Estimated by a model fitted to DFT

According to ML-predicted DFT-HSE06, P on Hf's site next to interstitial vanadium (V, which isn't a vacancy) in monoclinic HfO2 (space group P21/c) (remark: shallow levels aren't counted) has a trap level Et − Ev (+3/+2) of 2.76 eV.
According to surrogate DFT-HSE06, a nearest-neighbor N(C)–La(C) pair in 4H-SiC has a pair binding energy (energy released on pairing) for La(C)^+1 + N(C)^+1 -> (La(C)–N(C))^+2 of 0.43 eV.
According to surrogate DFT-HSE06, a nearest-neighbor Cl(i)–Be(i) pair in zinc-blende InP (space group F-43m, cubic) has a pair binding energy (energy released on pairing) for p-type limit, EF = Ev of -0.25 eV.
At the ML-predicted DFT-HSE06 level, a nearest-neighbor F(N)–Ba(B) pair in hexagonal BN shows a pair binding energy (energy released on pairing) for Ba(B)^-1 + F(N)^0 -> (Ba(B)–F(N))^-1 of 3.2 eV.
According to surrogate DFT-HSE06, a nearest-neighbor Fe(i)–Fe(i) pair in c-Si (remark: shallow levels aren't counted) has a trap level Et − Ev (+2/+1) of 0.39 eV.
According to ML-predicted DFT-r2SCAN, interstitial calcium diffusion in ordered crystalline InGaZnO4 (2+ charge state) has a migration barrier of 1.08 eV.
At the ML-DFT-HSE06 level, a nearest-neighbor Br(O)–As(Hf) pair in monoclinic ordered Hf0.5Zr0.5O2 (space group Pc, monoclinic) (an ordered alloy) shows a pair binding energy (energy released on pairing) for As(Hf)^+1 + Br(O)^+1 -> (As(Hf)–Br(O))^+2 of 0.74 eV.
According to surrogate DFT-HSE06, C on O's site next to Te on O's site in bixbyite In2O3 (space group Ia-3) (remark: shallow levels aren't counted) has a trap depth Ec − Et (+2/0) of 0.01 eV.
According to estimated DFT-HSE06, Mo migration by the interstitial mechanism in ZnO (space group P63mc) (wurtzite, charge +3) has a migration barrier of 1.29 eV.
At the ML-predicted DFT-HSE06 level, a nearest-neighbor Sc(Al)–Ag(Al) pair in wurtzite AlN shows a pair binding energy (energy released on pairing) for Ag(Al)^-1 + Sc(Al)^0 -> (Ag(Al)–Sc(Al))^-1 of 0.11 eV.
At the estimated DFT-HSE06 level, a nearest-neighbor O(i)–Li(i) pair in zinc-blende Si0.5Ge0.5 (an ordered alloy) shows a pair binding energy (energy released on pairing) for Li(i)^+1 + O(i)^0 -> (Li(i)–O(i))^+1 of 0.35 eV.
According to surrogate DFT-HSE06, a nearest-neighbor Li(i)–As(Si) pair in low quartz (SiO2) has a pair binding energy (energy released on pairing) for As(Si)^+1 + Li(i)^+1 -> (As(Si)–Li(i))^+2 of -1.31 eV.
At the ML-estimated DFT-HSE06 level, Ta migration by the interstitial mechanism in ZrSiO4 (space group I41/amd) (zircon-type, charge +3) shows a migration barrier of 1.03 eV.
According to ML-predicted DFT-r2SCAN, Au migration by the interstitial mechanism in LiTaO3 (space group R3c) (rhombohedral, charge +1) has a migration barrier of 1.11 eV.
According to ML-estimated DFT-HSE06, a nearest-neighbor Va(N)–Ta(Ga) pair in wurtzite GaN has a pair binding energy (energy released on pairing) for p-type limit, EF = Ev of -1.81 eV.
According to ML-DFT-HSE06, Hf on Al's site next to interstitial Cl in zinc-blende AlAs (space group F-43m) has a pair binding energy (energy released on pairing) for Hf(Al)^+1 + Cl(i)^-1 -> (Hf(Al)–Cl(i))^0 of 0.88 eV.